{"formula": "Lu₂Mn₆InO₉F₃(001)", "sg": "Pnma", "case": "from the bulk band edges", "xc": "ML-HSE06", "ionisation energy [eV]": 5.15}
{"formula": "LiBrF4", "sg": "I-4", "case": "(130) surface, from the bulk band edges", "xc": "ML-HSE06", "ionisation energy [eV]": 9.46}
{"formula": "BaZnSbTe₄(001)", "sg": "C2", "case": "from the bulk band edges", "xc": "ML-HSE06", "ionisation energy [eV]": 4.43}
{"formula": "Ga2RhMoO6", "sg": "R-3", "case": "(10-14) surface, from the bulk band edges", "xc": "ML-r2SCAN", "ionisation energy [eV]": 5.71}
{"formula": "Sc2Al2Zn4Se5S5", "sg": "P-1", "case": "(110) surface, from the bulk band edges", "xc": "ML-r2SCAN+rVV10", "ionisation energy [eV]": 6.11}
{"formula": "RuP₄(112̄)", "sg": "P1̄", "case": "from the bulk band edges", "xc": "ML-HSE06", "ionisation energy [eV]": 5.73}
{"formula": "Cu₂Hf₃O₈(311̄)", "sg": "C2/m", "case": "from the bulk band edges", "xc": "ML-r2SCAN", "ionisation energy [eV]": 6.44}
{"formula": "Sr₂PbV₂O₈(0001)", "sg": "R3m", "case": "from the bulk band edges", "xc": "ML-r2SCAN", "ionisation energy [eV]": 5.14}
{"formula": "SrLuMgSbO6", "sg": "Pnma", "case": "(212) surface, from the bulk band edges", "xc": "ML-HSE06", "ionisation energy [eV]": 7.32}
{"formula": "Ag₂VO(As₂O₇)", "sg": "P2₁/c", "case": "(011) surface, from the bulk band edges", "xc": "ML-HSE06", "ionisation energy [eV]": 7.43}
{"formula": "Ba4TiN4", "sg": "P-421c", "case": "(102) surface, from the bulk band edges", "xc": "ML-HSE06", "ionisation energy [eV]": 1.93}
{"formula": "MgO", "sg": "P63/m", "case": "(0001) surface, from the bulk band edges", "xc": "ML-HSE06", "ionisation energy [eV]": 6.78}
{"formula": "SrBa2V2O8", "sg": "R-3", "case": "(01-12) surface, from the bulk band edges", "xc": "ML-r2SCAN", "ionisation energy [eV]": 6.48}
{"formula": "Na₄Te₃(120)", "sg": "Pnnm", "case": "from the bulk band edges", "xc": "ML-HSE06", "ionisation energy [eV]": 4.35}
{"formula": "Rb₂Po(100)", "sg": "Fm3̄m", "case": "from the bulk band edges", "xc": "ML-r2SCAN", "ionisation energy [eV]": 3.23}
{"formula": "BaV₂O₃(AsO₄)₂(101̄1)", "sg": "R3̄c", "case": "from the bulk band edges", "xc": "ML-r2SCAN", "ionisation energy [eV]": 8.08}
{"formula": "Ca₃Si₈P₁₄(100)", "sg": "P2₁/c", "case": "from the bulk band edges", "xc": "ML-HSE06", "ionisation energy [eV]": 4.93}
{"formula": "LuMoO4", "sg": "C2/c", "case": "(11-1) surface, from the bulk band edges", "xc": "ML-HSE06", "ionisation energy [eV]": 6.30}
{"formula": "Ba₃SrHf₄O₁₂(112)", "sg": "I4₁22", "case": "from the bulk band edges", "xc": "ML-r2SCAN", "ionisation energy [eV]": 5.56}
{"formula": "SrGeTe₂(001)", "sg": "Pnma", "case": "from the bulk band edges", "xc": "ML-HSE06", "ionisation energy [eV]": 5.00}
{"formula": "SrY₂CoO₅(101̄)", "sg": "P1̄", "case": "from the bulk band edges", "xc": "ML-HSE06", "ionisation energy [eV]": 4.46}
{"formula": "Hg₂SiO₄(112̄)", "sg": "C2/m", "case": "from the bulk band edges", "xc": "ML-r2SCAN", "ionisation energy [eV]": 7.03}
{"formula": "NiGe₂O₅(110)", "sg": "C2/c", "case": "from the bulk band edges", "xc": "ML-HSE06", "ionisation energy [eV]": 8.54}
{"formula": "Sr₂Cu₂ZrS₅(201̄)", "sg": "C2/m", "case": "from the bulk band edges", "xc": "ML-r2SCAN", "ionisation energy [eV]": 5.38}